Fr5AgBi2 in R-3m, at 300 K; ML-r2SCAN meta-GGA; isotopically pure lattice thermal conductivity 0.297 W/m-K